Predictions of a model fitted to DFT (not calculations).

With ML-r2SCAN+rVV10, we obtain for amorphous B oxynitride with 10% N (remark: a learned potential made the glass) an energy of formation ΔEf of -2.37 eV per atom.

With ML-HSE06 hybrid DFT, we obtain for Be₁₁Zn₃Te₁₄ (P-4m2) an estimated bandgap of 2.31 eV.

With ML-HSE06 hybrid DFT, we obtain for ThCdLi₂S₄ (P2/m) an estimated bandgap of 2.72 eV.

Calculations on Gd on an InGaAs₂ (001) substrate with ML-r2SCAN meta-GGA yield an interfacial energy of -3.67 J/m^2.

Calculations on the In₀.₃₁₂₅Al₀.₆₈₇₅N–In₀.₁₈₇₅Ga₀.₈₁₂₅N heterointerface, (0001) orientation, at the in-plane lattice constant of In₀.₁₂₅Al₀.₇₅Ga₀.₁₂₅N with ML-HSE06 with spin–orbit coupling (remark: this method failed a lab check) yield a valence-band edge of In₀.₃₁₂₅Al₀.₆₈₇₅N above that of In₀.₁₈₇₅Ga₀.₈₁₂₅N of -0.22 eV.

With ML-r2SCAN meta-GGA, we obtain for α-cadmium diphosphide (100) a surface energy σ of 0.51 J/m^2.

With ML-r2SCAN+rVV10, we obtain for the Zn (0001)/1L HfS₂ junction an unrelaxed work of separation W_sep of 0.47 J/m^2.

Calculations on Ba6Sb3S2 (I4/mmm) with ML-r2SCAN+rVV10 yield a formation energy from the elements of -1.63 eV per atom.

Calculations on Ba₄IrO₈ (P3₁21) with ML-HSE06 hybrid DFT yield an estimated bandgap of 1.46 eV.

With ML-r2SCAN+rVV10 with HSE06 band edges, we obtain for cubic Ti₃AlN (110) on top of cubic BeS (110) (remark: this method failed a lab check) a φBn of 1.18 eV.

Calculations on interstitial F in ZnIn2O4 (Fd-3m) (in the growth that favours it most) with ML-r2SCAN with HSE06 band edges (remark: further charges may be stable) yield an E_form (EF at midgap) of 2.40 eV.

With ML-r2SCAN meta-GGA, we obtain for PtCo₂Mo (I-4m2) a formation energy from the elements of -0.05 eV per atom.

With ML-r2SCAN+rVV10, we obtain for amorphous Zr48Zn31Sn14Ga7 oxide (remark: a learned potential made the glass) a mass density of 5.68 g/cm3.

Calculations on CoNb2O6 (P321) with ML-r2SCAN+U yield a bulk modulus of 196 GPa.

With ML-r2SCAN+rVV10, we obtain for cubic Na₃OCl (110) on a cubic Si (111) substrate (remark: this method failed a lab check) a work of interfacial separation of 0.99 J/m^2.

With ML-r2SCAN meta-GGA, we obtain for ZnCa₂N (Cmcm) a modulus of rigidity of 30.3 GPa.